The following values are all machine-learning estimates of the named functional's results, rather than calculations or measurements. Some random noise has been added.

Turning to the GdSi2 (ThSi2 type)/Si (001) heterointerface hosting an interstitial Ta atom (remark: an idealized interface), the ML-r²SCAN segregation energy amounts to -2.5 eV.
At the ML-r²SCAN level, the work of separation for the Ta (110)/YF3 (111) interface after the addition of 11.8 atoms of O per square nanometre (remark: not checked against measurements) is 0.72 J/m².
The table lists the ML-HSE binding energy (energy released on pairing) for neutral defects for a Pt atom occupying an In lattice site next to a Ta atom occupying an In lattice site (Pt(In)–Ta(In)) in InGaZnO4 (IGZO) (P2/m, an ordered alloy) as about -0.7 eV.
ML-r²SCAN puts the film-substrate work of separation (including relaxation, with the impurity remaining on the surface where it is more stable) for Ag (111) on tetragonal zirconia-type ZrO2 (001) with a sheet density of 7.7e14 Al atoms per cm² between them (remark: not checked against measurements) at 1.28 J/m².
The predicted binding energy (positive if they attract) (between neutral defects) for Ba on Si's site next to interstitial S in diamond cubic Si (Fd-3m), using ML-HSE, is 2.45 eV.
As for In on a host lattice site at an interface site in the CoSi2/Ge (110) stack (remark: an idealized interface), the solute segregation energy (energy with the dopant at its preferred interface site less that with it in the semiconductor) with ML-r²SCAN comes out at -0.44 eV.
The ML-r²SCAN result for the interfacial work of separation (both surfaces relaxed, impurity retained by the one that binds it more strongly) of a layer of Cu (001) on a substrate of N-terminated tungsten carbide-type TaN (10-12) with O at 0.14 monolayer coverage sandwiched between them (remark: not checked against measurements) is about 1.6 J/m².
The predicted binding energy Eb for neutral pair from neutral constituents (energy cost of separating the pair) for a bismuth dopant on a tin site paired with the carbon interstitial in tetragonal tin(II) oxide, using ML-HSE, is 0.69 eV.
Estimated stepwise interstitial binding energy for the W_i defect attached to a dopant-vacancy complex of composition Mg4V in diamond-cubic Ge (Fd3̄m) (remark: all defects neutral) (ML-HSE): 2.5 eV.
